# Output of a DFT surrogate (not first-principles results)

Calculations on the (001) surface of Zr3SnB (zirconium tin boride) in Cmcm with ML-r²SCAN yield an adsorption energy of H by r2SCAN of -1.4 eV.

Calculations on the AlN3O9 (010) surface in C2/c with an ML model of the study of adsorption in HSE06 (starting from r²SCAN's structures) yield an adsorption energy of NH3 by HSE06 of -1.2 eV.

Calculations on the Sc2Cu2Ge3O10 (010) surface in Pma2 with an ML model of the study of adsorption in HSE06 (starting from r²SCAN's structures) yield an adsorption energy of N by HSE06 of 2.4 eV.

Calculations on the (104) surface of Co6O7 (cobalt oxide) in P-1 with ML-r²SCAN yield an adsorption energy of H by r2SCAN of -0.8 eV.

Calculations on the (10-10) surface of Pd5Te2 (palladium telluride) in P6/m with ML-r²SCAN yield an adsorption energy of HCOO by r2SCAN of -0.8 eV.

With ML-BEEF-vdW, on RPBE's structures, we obtain for the (210) surface of Hf3RhSb7 (hafnium rhodium antimonide) in Pnma an adsorption energy of N by BEEF-vdW of -0.6 eV.

Calculations on the (112) surface of Rh2TiSn in I4/mmm with ML-r²SCAN yield an adsorption energy of CO by r2SCAN of -1.6 eV.

Calculations on the TiNb12Zn3SiC6 (130) surface in Cmcm with ML-r²SCAN yield an adsorption energy of O by r2SCAN of -2.8 eV.

Calculations on the (001) surface of CsErZnTe3 (cesium erbium zinc telluride) in Cmcm with ML-r²SCAN yield an adsorption energy of N by r2SCAN of 1.7 eV.

With ML-RPBE, we obtain for the (100) surface of La7O10 (lanthanum oxide) in Cc an adsorption energy of O by RPBE of -2.0 eV.

With ML-RPBE, we obtain for the ZnGeSb2 (011) surface in P2_1/c an adsorption energy of N by RPBE of 1.2 eV.

Calculations on the (210) surface of Al3Si (aluminum silicide) in Pm-3m with an ML model of the study of adsorption in HSE06 (starting from r²SCAN's structures) yield an adsorption energy of COOH by HSE06 of -1.1 eV.

With ML-RPBE, we obtain for the (011) surface of CoNi2Rh6O12 (cobalt nickel rhodium oxide) in P2_1/c an adsorption energy of H by RPBE of -0.5 eV.

Calculations on the (0001) surface of NbPt2 in P63/mmc with ML-RPBE yield an adsorption energy of CO by RPBE of -1.0 eV.

With an ML model of the study of adsorption in HSE06+D4 (starting from r²SCAN's structures), we obtain for the (210) surface of YbCo5P3 in Pnma an adsorption energy of CO by HSE06+D4 of -2.5 eV.

With ML-RPBE, we obtain for the Al5As4P (11-1) surface in P2_1 an adsorption energy of H by RPBE of 0.8 eV.